A fitted model's guesses for known or invented materials (not first-principles results):

When BiGa$_2$ScO$_6$ in P$\bar{4}$2c is calculated with ML-r2SCAN shifted to the HSE06 gap + SOC, the static refractive index n(0) is 2.17. When KIn2Se2 in I4/mmm is calculated with ML-r2SCAN meta-GGA, the width of the hyperbolic region is 0.621 eV. When CuPdPtSe$_4$ in Imma is calculated with ML-r2SCAN meta-GGA, the T$_D$ is 232 K. When Dy$_4$Sb$_3$Se in Cmmm is calculated with ML-r2SCAN meta-GGA, the ⟨ε$_2$^inter⟩ (800–2500 nm) is 3.6. When the Sr$_6$Zr$_3$Ta$_2$Mo (100) surface in P4/mmm is calculated with ML-r2SCAN meta-GGA, the tensile surface stress τ averaged over in-plane directions is 0.46 N/m. When CaB2C2 in Cmce is calculated with ML-r2SCAN + SOC, the CB spin splitting is 0.0 meV. We ran ML-r2SCAN meta-GGA on PrPu$_7$Rh$_4$ in P6$_3$/mmc and found that its cohesive energy is 4.62 eV atom⁻¹. When Ge on Mg's site in MgBaGe2As4 in I-4 (in the growth that favours it most) is calculated with ML-r2SCAN+rVV10 with HSE06 band edges (remark: further charges may be stable), the E$_{form}$ at the VBM (q = -1) is 2.10 eV.